Machine-learning estimates, not calculations

Q: What does estimated r²SCAN+rVV10 give for the C15 YRh2(110)/MAX-phase Ti2AlN(0001) interface?
A: The W_sep is 4.7 J/m2.

Task: estimate the estimated r²SCAN+rVV10 result for the rhombohedral PdCoO2(0001)/AlB2-type yttrium disilicide (10-10) interface.
Answer: W_sep 4.6 J/m2

Task: estimate the estimated r²SCAN+rVV10 result for the CsCl-type NdCd(110)/fcc platinum(110) interface.
Answer: W_sep 4.64 J/m2

Q: What does estimated r²SCAN+rVV10 give for the tetragonal titanium trialuminide (101)/cubic scandium monoselenide (100) interface?
A: The W_sep is 1.4 J/m2.

Q: What does estimated r²SCAN+rVV10 give for the trigonal discandium carbide (0001)/cubic TiIr3(100) interface?
A: The W_sep is 4.55 J/m2.

Task: estimate the estimated r²SCAN+rVV10 result for Mo-terminated dimolybdenum boride (001) (CuAl2 structure) covered by scandium(0001) (remark: this method has passed no lab check, and failed one on pairs that react).
Answer: W_sep 4.15 J/m2

Q: What does estimated r²SCAN+rVV10 give for I4/mmm NbPd3(112) on P63/mmc TaS2(0001)?
A: The W_sep is 2.02 J/m2.

Q: What does estimated r²SCAN+rVV10 give for the fluorite-type praseodymium dihydride (111)/orthorhombic silver copper sulfide (001) interface (remark: this method failed a lab check: work of separation)?
A: The W_sep is 1.85 J/m2.

Q: What does estimated r²SCAN+rVV10 give for the hexagonal tantalum diboride (10-11)/NaTl-type LiGa(111) interface?
A: The W_sep is 1.55 J/m2.

Q: What does estimated r²SCAN+rVV10 give for the hexagonal magnesium telluride (11-20)/tetragonal platinum(II) sulfide (101) interface?
A: The W_sep is 0.7 J/m2.

Task: estimate the estimated r²SCAN+rVV10 result for Fm-3m LaSb(100) on I-42d MgGeP2(110) (remark: this method failed a lab check: work of separation).
Answer: W_sep 0.87 J/m2

Task: estimate the estimated r²SCAN+rVV10 result for the hcp osmium(0001)/cubic potassium hexachloropalladate(IV) (100) interface (remark: this method failed a lab check: work of separation).
Answer: W_sep 0.51 J/m2

Q: What does estimated r²SCAN+rVV10 give for the rock-salt holmium monosulfide (100)/rhombohedral strontium nitride bromide (0001) interface (remark: this method failed a lab check: work of separation)?
A: The W_sep is 0.43 J/m2.

Task: estimate the estimated r²SCAN+rVV10 result for the monoclinic niobium diantimonide (20-1)/rhombohedral diyttrium carbide (0001) interface.
Answer: W_sep 2.6 J/m2

Q: What does estimated r²SCAN+rVV10 give for P6/mmm NbAu2(10-11) on Pm-3m TiRu(100)?
A: The W_sep is 3.78 J/m2.

Task: estimate the estimated r²SCAN+rVV10 result for tantalum hemicarbide (01−11) (anti-CdI2 structure) covered by beryllium(0001) (remark: this method has passed no lab check, and failed one on pairs that react).
Answer: W_sep 3.69 J/m2

Task: estimate the estimated r²SCAN+rVV10 result for I4/mmm OsAl2(001) on P21/c TaON(11-1).
Answer: W_sep 2.24 J/m2

Q: What does estimated r²SCAN+rVV10 give for the α-CdP2(100)/monoclinic AlGa3N4(010) [wurtzite (11-20)] interface?
A: The W_sep is 1.05 J/m2.

Q: What does estimated r²SCAN+rVV10 give for titanium dioxide (110) (rutile structure) covered by barium(110) (remark: this method failed a lab check: a work of adhesion's change between two substrates)?
A: The W_sep is 2.01 J/m2.

Task: estimate the estimated r²SCAN+rVV10 result for the tetragonal Nb5Te4(100)/orthorhombic zinc germanium nitride (010) interface (remark: this method failed a lab check: work of separation).
Answer: W_sep 0.38 J/m2

Task: estimate the estimated r²SCAN+rVV10 result for the CsCl-type TbZn(100)/B2 TbMg(100) interface.
Answer: W_sep 2.46 J/m2

Q: What does estimated r²SCAN+rVV10 give for the hexagonal tungsten disulfide (0001)/trigonal strontium metaantimonate (11-20) interface?
A: The W_sep is 0.36 J/m2.

Task: estimate the estimated r²SCAN+rVV10 result for the cubic scandium dodecaboride (110)/A15 Nb3Au(110) interface.
Answer: W_sep 5.41 J/m2

Q: What does estimated r²SCAN+rVV10 give for the trigonal Cs2PtC2(10-10)/hexagonal perovskite Ba5Nb4O15(0001) interface?
A: The W_sep is 0.52 J/m2.

Q: What does estimated r²SCAN+rVV10 give for the rock-salt lanthanum bismuthide (100)/rhombohedral Pt3Te4(0001) interface?
A: The W_sep is 0.76 J/m2.

Q: What does estimated r²SCAN+rVV10 give for Fm-3m Li3Sb(110) on P63/mmc LiO(10-12)?
A: The W_sep is 1.49 J/m2.

Task: estimate the estimated r²SCAN+rVV10 result for the rhombohedral RbTmO2(10-14)/monoclinic hafnium triselenide (10-1) interface.
Answer: W_sep 0.57 J/m2

Q: What does estimated r²SCAN+rVV10 give for Fm-3m VH2(111) on P21/m HfTe3(001)?
A: The W_sep is 0.81 J/m2.

Task: estimate the estimated r²SCAN+rVV10 result for the hcp osmium(0001)/hexagonal Pt2Si3(10-10) interface.
Answer: W_sep 3.43 J/m2

Task: estimate the estimated r²SCAN+rVV10 result for the NaTl-type LiGa(110)/γ-Sr2GeSe4(100) interface (remark: this method failed a lab check: work of separation).
Answer: W_sep 0.76 J/m2

Q: What does estimated r²SCAN+rVV10 give for the δ-Ni2Si(001)/ferroelectric orthorhombic zirconia(110) interface (remark: this method failed a lab check: work of separation)?
A: The W_sep is 2.51 J/m2.

Task: estimate the estimated r²SCAN+rVV10 result for the D03 LaMg3(111)/1T-PtTe2(0001) interface.
Answer: W_sep 1.53 J/m2